Predictions of a model fitted to DFT for real and hypothetical materials (not first-principles results):

| formula | symmetry | theory | CBM effective mass [m_e] |
|---|---|---|---|
| MnP2S6 | C2 | ML-r²SCAN+rVV10 | 2.44 |